crystal  functional  remark  result
SrZr0.25Hf0.75O3/SrSnO3 on BaSnO3(001)  an ML model of a dielectric-dependent hybrid+SOC  this method failed a lab check  conduction-band edge of SrSnO3 above that of SrZr0.25Hf0.75O3 -2.33 eV
BaHf0.75Ti0.25O3/Ba0.5Sr0.5TiO3 on BiAl0.75Sc0.25O3(001)  an ML model of a dielectric-dependent hybrid+SOC  this method failed a lab check  conduction-band edge of Ba0.5Sr0.5TiO3 above that of BaHf0.75Ti0.25O3 -0.70 eV
NaSbO3/Ba0.5Sr0.5HfO3 heterojunction on LSAT(001)  an ML model of a dielectric-dependent hybrid+SOC  this method failed a lab check  conduction-band edge of Ba0.5Sr0.5HfO3 above that of NaSbO3 2.89 eV
Ba0.5Ca0.5GeO3/PbHf0.5Ti0.5O3 heterojunction on LaInO3(001)  an ML model of a dielectric-dependent hybrid+SOC  this method failed a lab check  conduction-band edge of PbHf0.5Ti0.5O3 above that of Ba0.5Ca0.5GeO3 2.21 eV
KNbO3/PbSnO3 heterojunction on SrTiO3(001)  an ML model of a dielectric-dependent hybrid+SOC  this method failed a lab check  conduction-band edge of PbSnO3 above that of KNbO3 0.79 eV
Sr0.5Pb0.5Zr0.25Ti0.75O3/LaAl0.25Sc0.75O3 on K0.5Ag0.5NbO3(001)  an ML model of a dielectric-dependent hybrid+SOC  this method failed a lab check  conduction-band edge of LaAl0.25Sc0.75O3 above that of Sr0.5Pb0.5Zr0.25Ti0.75O3 2.78 eV
β-(In0.25Ga0.75)2O3/β-Al1.25In0.5Ga0.25O3 heterojunction on β-Al0.25In0.25Ga1.5O3(010)  an ML model of a dielectric-dependent hybrid+SOC  this method failed a lab check  conduction-band edge of β-Al1.25In0.5Ga0.25O3 above that of β-In0.5Ga1.5O3 0.89 eV
LaScO3/Ba0.5Sr0.5HfO3 heterojunction on Sr0.5Pb0.5ZrO3(001)  an ML model of a dielectric-dependent hybrid+SOC  this method failed a lab check  conduction-band edge of Ba0.5Sr0.5HfO3 above that of LaScO3 -0.58 eV
AgTaO3/SrZrO3 on SrTiO3(001)  an ML model of a dielectric-dependent hybrid+SOC  this method failed a lab check  conduction-band edge of SrZrO3 above that of AgTaO3 1.63 eV
β-Al0.75Ga1.25O3/β-In0.25Ga1.75O3 on β-Al0.5Ga1.5O3(010)  an ML model of a dielectric-dependent hybrid+SOC  this method failed a lab check  conduction-band edge of β-In0.25Ga1.75O3 above that of β-Al0.75Ga1.25O3 -1.07 eV
LaAl0.25Lu0.75O3/KTaO3 on BaSnO3(001)  an ML model of a dielectric-dependent hybrid+SOC  this method failed a lab check  conduction-band edge of KTaO3 above that of LaAl0.25Lu0.75O3 -3.03 eV
KTa0.5Nb0.5O3/PbZrO3 heterojunction on BaSnO3(001)  an ML model of a dielectric-dependent hybrid+SOC  this method failed a lab check  conduction-band edge of PbZrO3 above that of KTa0.5Nb0.5O3 1.03 eV